Machine-learning estimates, not calculations

| Formula | Functional | Remark | Work of separation per unit area [J/m2] |
|---|---|---|---|
| P-4m2 InGaSb2 (112) [zincblende (110)]/P-3m1 SnS2 (0001) stack | surrogate r²SCAN+rVV10 | - | 0.17 |
| F-43m TaRuSb(100) on Fm-3m PbS(110) | surrogate r²SCAN+rVV10 | - | 1.59 |
| Fm-3m DyH2 (111)/P6/mmm YCu5 (10-10) stack | surrogate r²SCAN+rVV10 | - | 1.98 |
| Fm-3m Pb (111)/P63/mmc Ti3Al (10-10) stack | surrogate r²SCAN+rVV10 | - | 2.3 |
| Fm-3m MgS (100)/R-3m BaGeF6 (01-12) stack | surrogate r²SCAN+rVV10 | - | 0.48 |
| I4/mcm Zr2Ni (101)/P-3m1 Sc2C (01-11) stack | surrogate r²SCAN+rVV10 | - | 2.59 |
| P4/mmm TaRu (101)/P-3m1 Ta2C (01-11) stack | surrogate r²SCAN+rVV10 | - | 4.25 |
| Fm-3m Cu (100)/Fm-3m YH2 (111) stack | surrogate r²SCAN+rVV10 | - | 1.98 |
| Pm-3m YMg (100)/R-3m Sb2Te3 (0001) stack | surrogate r²SCAN+rVV10 | this method failed a lab check: work of separation | 2.62 |
| Pmn21 WTe2 (001)/Pnma TcP3 (100) stack | surrogate r²SCAN+rVV10 | this method failed a lab check: work of separation | 0.39 |
| Pnma SrRuO3 (010)/Fm-3m InTe (100) stack | surrogate r²SCAN+rVV10 | - | 1.24 |
| P63/mmc Mg (10-11)/I41md TaAs (001) stack | surrogate r²SCAN+rVV10 | - | 2.85 |
| Fm-3m Ag (111)/I-42d CuGaSe2 (101) stack | surrogate r²SCAN+rVV10 | this method failed a lab check: work of separation | 1.03 |
| I4/m Ti5Se4 (110)/P63/mmc Ru2B3 (10-12) stack | surrogate r²SCAN+rVV10 | - | 2.01 |
| Pm-3n V3Sb (100)/P63/m Nb3S4 (11-20) stack | surrogate r²SCAN+rVV10 | - | 2.06 |
| Fm-3m CoSi2 (110)/P63/mmc LiO (10-10) stack | surrogate r²SCAN+rVV10 | this method failed a lab check: work of separation | 0.76 |
| Im-3m Cs(100) on Fm-3m La(111) | surrogate r²SCAN+rVV10 | - | 0.42 |
| R-3m KPrO2(0001) on P42/mmc PtS(100) | surrogate r²SCAN+rVV10 | - | 1.03 |
| P63mc MgTe (10-10)/Fdd2 Ba3P4 (010) stack | surrogate r²SCAN+rVV10 | - | 0.79 |
| P21/m Nb2Se3 (10-1)/I41/a SrWO4 (101) stack | surrogate r²SCAN+rVV10 | this method failed a lab check: work of separation | 0.48 |
| P63/mcm Ti5Si3(10-10) on Cc Cu2SiS3(010) | surrogate r²SCAN+rVV10 | this method failed a lab check: work of separation | 2.97 |
| C2/m Hf2Te (100)/P-3m1 Er2O2Se (0001) stack | surrogate r²SCAN+rVV10 | this method failed a lab check: work of separation | 1.5 |
| Pmc21 ScAlN2 (100) [wurtzite (11-20)]/P42/mnm MnF2 (101) stack | surrogate r²SCAN+rVV10 | - | 2.57 |
| Im-3m Cs (110)/Pnma Ir2Si (010) stack | surrogate r²SCAN+rVV10 | - | 1.29 |
| Pm-3m PdCu3(110) on C2/c BiO2(100) | surrogate r²SCAN+rVV10 | this method failed a lab check: work of separation | 1.7 |
| Pa-3 FeS2 (100)/Pnma CaTiO3 (010) stack | surrogate r²SCAN+rVV10 | - | 0.88 |
| Im-3m Nb(110) on P-3m1 BaMg2Bi2(10-11) | surrogate r²SCAN+rVV10 | this method failed a lab check: work of separation | 1.38 |
| Fm-3m HoTe(100) on Fm-3m RbBr(100) | surrogate r²SCAN+rVV10 | this method failed a lab check: work of separation | 0.22 |
| Fm-3m HfC (100)/R-3m RbTbSe2 (10-11) stack | surrogate r²SCAN+rVV10 | this method failed a lab check: work of separation | 0.42 |
| Pnma TiSi (210)/Pnma NiSi (011) stack | surrogate r²SCAN+rVV10 | - | 2.87 |
| Pm-3n Mo3Ga (110)/P41212 SiO2 (100) stack | surrogate r²SCAN+rVV10 | this method failed a lab check: work of separation | 3.12 |
| I4/mcm Ta2Si(112) on Cmce Ga(001) | surrogate r²SCAN+rVV10 | - | 3.26 |